Values estimated by a neural network for materials that may not exist (not simulated directly).

According to an ML model of a dielectric-dependent hybrid with spin–orbit coupling, PbSnO3/NaTaO3 grown on SrSnO3(001) (remark: this method failed a lab check) has an electron barrier from the first layer into the second of 0.32 eV. According to an ML model of a dielectric-dependent hybrid with spin–orbit coupling, SrHf0.75Sn0.25O3/Sr0.5Pb0.5Hf0.25Ti0.75O3 grown on PbHf0.25Ti0.75O3(001) (remark: this method failed a lab check) has an electron barrier from the first layer into the second of -2.56 eV. At the ML model of a dielectric-dependent hybrid with spin–orbit coupling level, PbHfO3/BaHf0.25Ti0.75O3 grown on BaSn0.5Ge0.5O3(001) (remark: this method failed a lab check) shows an electron barrier from the first layer into the second of -0.64 eV. According to an ML model of a dielectric-dependent hybrid with spin–orbit coupling, LaInO3/PbHf0.5Ti0.5O3 grown on SrSnO3(001) (remark: this method failed a lab check) has an electron barrier from the first layer into the second of -0.96 eV. At the ML model of a dielectric-dependent hybrid with spin–orbit coupling level, BaHf0.25Ti0.75O3/K0.5Na0.5TaO3 grown on La0.5Bi0.5Al0.25In0.75O3(001) (remark: this method failed a lab check) shows an electron barrier from the first layer into the second of 0.25 eV. According to an ML model of a dielectric-dependent hybrid with spin–orbit coupling, Sr0.5Ca0.5SnO3/AgNbO3 on BaSnO3(001) (remark: this method failed a lab check) has an electron barrier from the first layer into the second of -0.63 eV. At the ML model of a dielectric-dependent hybrid with spin–orbit coupling level, PbHfO3/PbZr0.75Sn0.25O3 grown on LSAT(001) (remark: this method failed a lab check) shows an electron barrier from the first layer into the second of -0.09 eV. According to an ML model of a dielectric-dependent hybrid with spin–orbit coupling, β-Al0.25In0.25Ga1.5O3/β-(Al0.625Ga0.375)2O3 grown on β-AlGaO3(001) (remark: this method failed a lab check) has an electron barrier from the first layer into the second of 1.25 eV.